At the ML-r2SCAN+D4 level, a neutral sulfur monovacancy (V_S) in MoS (molybdenum monosulfide) (P63/m, No. 176) (sulfur chemical potential at its upper limit) shows a formation enthalpy of 3.09 eV.
At the ML-r2SCAN+rVV10 level, amorphous Ga78La15Si7 oxide (remark: a learned potential made the glass) shows a formation energy per atom of -2.37 eV/atom.
According to ML-r2SCAN, Pa3AsN4 (P4/mmm, No. 123) has a Tr(κ_L)/3 of the isotopically pure material at 300 K (BTE, r2SCAN functional) of 11.0 W/mK.
At the ML model of a learned potential level, amorphous Si51Ta49 oxide shows a volumetric mass density of 4.46 g/cm³.
According to ML-HSE06 + SOC, the InAlP (In fraction 0.375)–In0.25Al0.125Ga0.625As0.875P0.125 heterointerface on GaAs(001) (remark: this method failed a lab check) has a conduction-band offset (In0.25Al0.125Ga0.625As0.875P0.125 minus In0.375Al0.625P) of -0.07 eV.
According to ML-r2SCAN, the interface between Zr5Si3 and AlGaN2(0001) has an interfacial energy γ of 0.45 J m⁻².
According to ML-r2SCAN+rVV10, Ge0.76Ti0.24Ox glass (remark: a learned potential made the glass) has a volumetric mass density of 3.64 g/cm³.
According to an ML model of a learned potential, silicon yttrium oxynitride glass (Si0.66Y0.34O1.032N0.532) has a volumetric mass density of 3.63 g/cm³.
According to ML-r2SCAN+rVV10, CaPaBr6 (P2/m, No. 10) has a CBM effective mass of 14.9 m_0.
At the ML-r2SCAN and r2SCAN+rVV10 level, Rb2PdCl4 (P4/mmm) shows a static k value of 4.37.
At the ML-r2SCAN+rVV10, quasi-harmonic to first order level, AgGaS2 (I-42d) shows a mean linear thermal expansion coefficient at 300 K from r2SCAN of 6.4 10⁻⁶/K.
According to ML-r2SCAN, quasi-harmonic to first order, MnCd2Se2S (P-1, No. 2) has a mean linear thermal expansion coefficient at 300 K from r2SCAN of 4.9 10⁻⁶/K.